1. NaCu₃BiIrO₈ [C2/m]: ML-r²SCAN+U longitudinal speed of sound 4.58 km/s
2. Tm3Hf2Se [Immm]: ML-r²SCAN+rVV10 longitudinal speed of sound 3.57 km/s
3. Cu₅NiPd₄ [Pmmm]: ML-r²SCAN longitudinal speed of sound 4.79 km/s
4. SrLaY₂Ag₄ [Pmma]: ML-r²SCAN longitudinal speed of sound 3.56 km/s
5. Sr₂Sn₄GaSi₃ [P4̄m2]: ML-r²SCAN longitudinal speed of sound 3.59 km/s
6. Ba2NiPdGe [P4/nmm]: ML-r²SCAN longitudinal speed of sound 2.96 km/s
7. Zr₆CoAl₂ [P6̄2m]: ML-r²SCAN longitudinal speed of sound 5.52 km/s
8. K₂LaTa₂O₇ [P3₁]: ML-r²SCAN longitudinal speed of sound 5.45 km/s
9. HoAl₄Pd₃ [Pm3̄m]: ML-r²SCAN longitudinal speed of sound 5.09 km/s
10. W₂RhNb [R3̄m]: ML-r²SCAN longitudinal speed of sound 5.35 km/s
11. Lu₂Zn₂O₅ [Pc]: ML-r²SCAN longitudinal speed of sound 5.11 km/s
12. CsCd₂Br₅ [P2₁/m]: ML-r²SCAN+rVV10 longitudinal speed of sound 2.46 km/s
13. Ag₂CuS₂ [Immm]: ML-r²SCAN longitudinal speed of sound 3.70 km/s
14. TcN₂Bi [Fm3̄m]: ML-r²SCAN longitudinal speed of sound 5.26 km/s
15. MgCuBiPt₂Pb₈ [Amm2]: ML-r²SCAN longitudinal speed of sound 2.72 km/s
16. Sr6IrSe5 [C2/m]: ML-r²SCAN+rVV10 longitudinal speed of sound 4.00 km/s
17. LaPtSb [F-43m]: ML-r²SCAN longitudinal speed of sound 3.81 km/s
18. La5Ir19Zr12 [P-62m]: ML-r²SCAN longitudinal speed of sound 4.36 km/s
19. YSi₃Ni₂Sn₅Pb [I4/mmm]: ML-r²SCAN longitudinal speed of sound 4.15 km/s
20. K(H₃PO₄)(H₂PO₄) [P2₁/c]: ML-r²SCAN longitudinal speed of sound 3.87 km/s
21. Ca₃MgIn₈ [R3m]: ML-r²SCAN longitudinal speed of sound 3.40 km/s
22. Ba₂CaSe₃ [P4₂/n]: ML-r²SCAN+rVV10 longitudinal speed of sound 3.83 km/s
23. YAg₃Al₂ [P6/mmm]: ML-r²SCAN longitudinal speed of sound 4.81 km/s
24. Li₂FeN₂ [Ibam]: ML-r²SCAN longitudinal speed of sound 6.69 km/s
25. BaSbF5 [P-1]: ML-r²SCAN longitudinal speed of sound 3.32 km/s
26. Yb3Mn2Tl3Ir4 [P-4m2]: ML-r²SCAN longitudinal speed of sound 3.37 km/s
27. KLiY2O4 [Cmcm]: ML-r²SCAN longitudinal speed of sound 6.54 km/s
28. Ce₂Hf₂O₇ [Fd3̄m]: ML-r²SCAN+U longitudinal speed of sound 5.99 km/s
29. TiNiSn₄Pd₂Rh₂ [P4̄m2]: ML-r²SCAN longitudinal speed of sound 4.56 km/s
30. Pt₂As [I4/mmm]: ML-r²SCAN longitudinal speed of sound 4.03 km/s
31. Y₅RhAl₄ [R3̄m]: ML-r²SCAN longitudinal speed of sound 4.93 km/s
32. YbBSn [P6̄2m]: ML-r²SCAN longitudinal speed of sound 4.06 km/s